# Properties predicted by machine learning

Ca₄Y₄AlZnW (I4̄m2, #119) by ML-r2SCAN -> compression modulus 37.0 GPa
SmSbSe₃ (R3m, #160), 300 K by ML-r2SCAN+rVV10 -> lattice thermal conductivity without isotope scattering 2.03 W/(m K)
a-Ti-Mg-O (cation ratio Ti:Mg = 57:43) by ML-r2SCAN (remark: a learned potential made the glass) -> static dielectric constant ε0 21.0
Co₂VGe (Fm3̄m, #225), neutral cobalt vacancy (Vac_Co), cobalt-rich environment by ML-r2SCAN -> E_f 0.55 eV
amorphous tantalum-antimony-tellurium-selenium (12 at.% Ta, 28 at.% Sb, 48 at.% Te and 12 at.% Se) by ML-r2SCAN with HSE06's shift (remark: a learned potential made the glass; this method failed a lab check) -> estimated Tauc gap 0.88 eV
a-Hf₂₁.₈Zr₁₀.₇Li₃.₆Ti₃.₆O₃₃.₉N₂₆.₆ by ML-r2SCAN with HSE06's shift (remark: a learned potential made the glass; this method failed a lab check) -> estimated Tauc gap 3.14 eV
GaSb/AlAsSb (Sb content 37.5%) heterojunction grown on InP(001) by ML-HSE06 + spin-orbit coupling (remark: this method failed a lab check) -> conduction band step from GaSb to AlAs₀.₆₂₅Sb₀.₃₇₅ -0.13 eV
Sc₂SiSe (I4₁/amd, #141) by ML-HSE06 -> estimated band gap 0.00 eV
ScRu/ZnO(101̄0) by ML-r2SCAN -> γ_int -2.45 J m-2
a-Hf₃₃.₅₂Zr₂.₁₉Mg₀.₇₃O₄₆.₄N₁₇.₁₆ by ML-r2SCAN with HSE06's shift (remark: a learned potential made the glass; this method failed a lab check) -> estimated Tauc gap 3.69 eV
P63/mmc BaNiO3(10-10) on Imma Zn2SnO4(101) [spinel (111)] by ML-r2SCAN+rVV10 with HSE06 band edges -> valence band step from Zn₂SnO₄ to BaNiO₃ -0.65 eV
AgYSeO (010) (Cc, #9), from the bulk band edges by ML-r2SCAN+rVV10 -> valence band maximum below the vacuum level 5.27 eV
Cs₂CuAsO₄ (P2₁/m, #11) by ML-r2SCAN -> effective mass (holes) 3.8 m0
P4₂/nmc HfO₂(001)/Fd3̄m MgSc₂S₄(100) junction by ML-r2SCAN+rVV10 with HSE06 band edges -> valence band step from MgSc₂S₄ to HfO₂ -2.10 eV
B₅Na₄FeN₂O₄ (P1̄, #2) by ML-r2SCAN+rVV10 -> heat of formation -1.54 eV/atom
Zr2AlSbPdPt (Pm) by ML-r2SCAN -> compression modulus 142 GPa